Estimates for ideal, clean interfaces

crystal  method  remark  work of separation [J/m²]
film of ZrB₁₂ (100) on ZnSiN₂ (010)  ML-estimated r2SCAN+rVV10  this method failed a lab check: work of separation  3.68
TiAl (101)/SrMoO₃ (110)  ML-estimated r2SCAN+rVV10  this method has passed no lab check, and failed one on pairs that react  2.78
film of hexagonal GaN (112̄0) on BaAu₂P₄ (001)  ML-estimated r2SCAN+rVV10  -  1.4
film of TbZn (110) on Ho (0001)  ML-estimated r2SCAN+rVV10  -  2.35
Pnma HfSi(210) on I4/mcm Ir3Si(001)  ML-estimated r2SCAN+rVV10  -  5.15
film of Co₂MnGe (110) on FeSe₂ (101)  ML-estimated r2SCAN+rVV10  this method failed a lab check: work of separation  2.03
film of Ag₃Sn (100) on SrPd₅ (0001)  ML-estimated r2SCAN+rVV10  -  3.15
film of TiIr₃ (111) on YB₂ (101̄1)  ML-estimated r2SCAN+rVV10  -  4.17
Pm-3m SmRh(111) on P63/mmc Ti(0001)  ML-estimated r2SCAN+rVV10  -  4.08
film of BP (111)A on hexagonal GaN (0001)B  ML-estimated r2SCAN+rVV10  -  5.2
film of WSi₂ (110) on RbNdS₂ (101̄1)  ML-estimated r2SCAN+rVV10  this method failed a lab check: work of separation  0.79
film of IrSi (011) on cubic La (100)  ML-estimated r2SCAN+rVV10  -  3.32
Pm-3n Nb3Sn(110) on P63/mcm Ti5Si3(10-11)  ML-estimated r2SCAN+rVV10  -  4.54
film of Nb₃B₂ (110) on CaBr₂ (110)  ML-estimated r2SCAN+rVV10  this method failed a lab check: work of separation  0.74
film of Ir (110) on Sr₂NI (0001)  ML-estimated r2SCAN+rVV10  this method failed a lab check: work of separation  0.77
film of RbSmS₂ (101̄4) on SrAgP (101̄0)  ML-estimated r2SCAN+rVV10  -  0.69
R-3c GaF3(10-14) on P41212 SiO2(100)  ML-estimated r2SCAN+rVV10  -  2.58
film of TaB₂ (101̄1) on TiB₂ (101̄1)  ML-estimated r2SCAN+rVV10  -  5.51
film of Co₂MnGa (110) on MoGe₂ (001)  ML-estimated r2SCAN+rVV10  -  3.55
film of LuVO₄ (110) on RbAlF₄ (100)  ML-estimated r2SCAN+rVV10  -  0.95
P63/mmc MnSb(10-10) on Pnma CsPbBr3(010)  ML-estimated r2SCAN+rVV10  this method failed a lab check: work of separation  0.41
film of Cu₆Sn₅ (100) on LaPb₃ (100)  ML-estimated r2SCAN+rVV10  -  1.55
film of TiTe₂ (0001) on MgCu₂ (111)  ML-estimated r2SCAN+rVV10  -  1.2
C2/m Ni3Sn4(001) on I4/mcm Co2B(101)  ML-estimated r2SCAN+rVV10  -  3.32
film of YH₂ (111) on PdCoO₂ (011̄2)  ML-estimated r2SCAN+rVV10  -  2.65
film of TaB₂ (0001) on Sb₂TeSe₂ (0001)  ML-estimated r2SCAN+rVV10  this method failed a lab check: work of separation  2.52
Pm-3m AuZn(111) on Im-3m Nb(110)  ML-estimated r2SCAN+rVV10  -  3.42
film of Zn (0001) on BiTi₈O₇ (010)  ML-estimated r2SCAN+rVV10  -  1.13
Cmc21 Cs2Se3(010) on Fd-3m CoAl2O4(100)  ML-estimated r2SCAN+rVV10  -  0.93
Pnnm InS(100) on I-42m Cu2CdSnS4(001)  ML-estimated r2SCAN+rVV10  -  0.28
film of PdTe (0001) on Sr₂GeSe₄ (010)  ML-estimated r2SCAN+rVV10  this method failed a lab check: work of separation  0.79
film of Mo₂N (001) on HgPo (100)  ML-estimated r2SCAN+rVV10  -  2.3